Learned estimates of DFT results for materials that may not exist (not simulated directly).

silver aluminum disulfide (AgAlS<sub>2</sub>) (space group R3m) (300 K) was studied in ML-DFT (r2SCAN), where its isotope-pure lattice thermal conductivity (LTC) equals 2.30 W/mK.
Within ML-DFT (r2SCAN), Ca3MgO4 (space group Cmmm) (remark: without LO-TO splitting) is found to have a highest Γ-point phonon frequency of 527 cm⁻¹.